# Neural-network predictions (not first-principles results)

Mg5Sn6Hg10S21 (C2, #5); ML-DFT (r2SCAN); estimated band gap in the presence of spin-orbit coupling 1.1 eV
Co4PdAl5 (P4/mmm, #123); ML-DFT (r2SCAN); interband part of Im ε(ω) at a photon energy of 1 eV 25
MoNi16Si15 (Ia-3, #206); ML-DFT (r2SCAN); electronic DOS g(E_F) 0.27 per eV per atom
Hf2Pd5Fe (Pbam); ML-DFT (r2SCAN); lowest plasmon energy 11 eV
Si5Pd6In (P2/m, #10); ML-DFT (r2SCAN); total magnetic moment per atom 0.00 μ_B/atom
Rb3AuSe2 (R-3c); ML-r2SCAN+rVV10; effective mass of conduction electrons within the a–b plane 0.5 mₑ
Ti2Ga5Co3F28 (P-43m); ML-r2SCAN+U; density-of-states mass m_d* for holes 26 mₑ
Ca2MnSb2 (Cmc21); ML-r2SCAN and r2SCAN+rVV10; sub-gap reflectivity R 0.27